Estimates from a network trained on simulations for materials that may not exist (not simulated directly):

Calculations on LiCoSn4 (I4/mcm) with ML-DFT-PBEsol yield a magnitude of the spin polarization at the Fermi level of 1.3 %.
With ML-DFT-r2SCAN, we obtain for orthorhombic CsAlH₄ a polaron-renormalized electron effective mass of 2.73 mₑ.
Calculations on In2AuMn (P4/mmm) with ML-DFT-r2SCAN yield a Poisson's ratio ν of 0.370.
Calculations on monoclinic Ni₁₅PdSi₈O₃₂ (C2/m) with ML-r2SCAN+U yield an estimated ∂Eg/∂(ln V) of -0.69 eV.
Calculations on monoclinic NaSc₅AgHS₉ (C2/m) with ML-r2SCAN+rVV10 yield a maximum phonon gap of 869 1/cm.
With ML-r2SCAN + SOC, we obtain for orthorhombic Ca₅Al₂Si₂As₈ (Pbcn) a conduction-band spin-splitting coefficient α of 0.0000 eV Å.
With ML-DFT-r2SCAN, we obtain for spinel CuHf₂S₄ an interconnect figure of merit ρλ of 21.7 ×10⁻¹⁶ Ω m².
Calculations on tetragonal Sr₂Ca₂BiSbO (I4mm) with ML-r2SCAN shifted to the HSE06 gap + SOC yield an ordinary index no at 589 nm (E ⊥ c) of 3.22.
With ML-r2SCAN+rVV10 and r2SCAN, we obtain for ZnHg2Se3 (Imm2) an elastic constant C33 of 75 GPa.
Calculations on triclinic NaTiSi₂O₆ (P1̄) with ML-r2SCAN+U yield an elastic constant C33 of 207 GPa.
Calculations on Mg5ZnN4 (Pmmn) with ML-r2SCANh yield a volumetric mass density of 3.30 g/cm³.
Calculations on triclinic CaAl₂Fe₅AgC (P1) with ML-DFT-r2SCAN yield a lowest plasmon energy of 14.7 eV.